Surrogate-model predictions

crystal  symmetry  system  functional  remark  (4-/2-) charge transition level above the VBM [eV]
monoclinic hafnium oxide  No. 14  Al_Hf-As_Hf  ML-estimated DFT-HSE06  shallow levels aren't counted  4.98